Output of a DFT surrogate for real and hypothetical materials.

| Formula | Theory | Conduction-band edge of SrBi₂O₄ above that of SrIn₂O₄ [eV] |
|---|---|---|
| monoclinic SrBi₂O₄(100)/calcium ferrite-type SrIn₂O₄(001) | ML-r2SCAN+rVV10 with HSE06 band edges | 0.85 |